ML estimates

With ML-r2SCAN+rVV10 and HSE06, we obtain for tetragonal MgMnAl4S8 in P-4, #81 a static εr of 6.9.